Estimated by a model fitted to DFT

Task: estimate the ML-estimated r2SCAN+rVV10 result for Fm-3m Ag(100) on P63/mcm Nb5N6(10-10).
Answer: separation work 2.26 J m-2

Task: estimate the ML-estimated r2SCAN+rVV10 result for titanium monoselenide (10-10) on top of palladium(111).
Answer: separation work 2.72 J m-2

Q: What does ML-estimated r2SCAN+rVV10 give for HoRh(111) on top of Mg2PN3(100) (remark: this method failed a lab check: work of separation)?
A: The separation work is 1.96 J m-2.

Task: estimate the ML-estimated r2SCAN+rVV10 result for zirconium monogermanide (001) on top of Mo5Ge3(110).
Answer: separation work 2.92 J m-2

Task: estimate the ML-estimated r2SCAN+rVV10 result for R-3m CuRhO2(01-12) on Fm-3m Rb2O(100).
Answer: separation work 0.58 J m-2

Task: estimate the ML-estimated r2SCAN+rVV10 result for PrCuS2(001) on top of AgScO2(11-20).
Answer: separation work 0.84 J m-2

Q: What does ML-estimated r2SCAN+rVV10 give for HfSiS(001) on top of zinc-blende boron nitride (100) (remark: this method failed a lab check: work of separation)?
A: The separation work is 2.07 J m-2.

Q: What does ML-estimated r2SCAN+rVV10 give for zirconium trisulfide (001) on top of TaRuSb(110)?
A: The separation work is 1.51 J m-2.

Task: estimate the ML-estimated r2SCAN+rVV10 result for dinickel germanide (001) on top of iron disilicide (010) (remark: this method failed a lab check: work of separation).
Answer: separation work 3.43 J m-2

Task: estimate the ML-estimated r2SCAN+rVV10 result for calcium(100) on top of monoclinic alumina(100) (remark: this method failed a lab check: work of separation).
Answer: separation work 0.51 J m-2

Task: estimate the ML-estimated r2SCAN+rVV10 result for Pm-3m YPt3(110) on Pm-3m YAg(110).
Answer: separation work 4.21 J m-2

Task: estimate the ML-estimated r2SCAN+rVV10 result for thorium(110) on top of KTbS2(10-14) (remark: this method failed a lab check: work of separation).
Answer: separation work 1.31 J m-2